Within ML-r²SCAN with HSE06's shift, amorphous N90Hf10 oxynitride with 49% N (remark: a learned potential made the glass; this method failed a lab check) is found to have a refractive index at 633 nm of 1.80.